## Ca2ZnGe2O7 in P-42_1m
ML-r2SCAN+rVV10 results
CBM effective mass: 0.42 m_0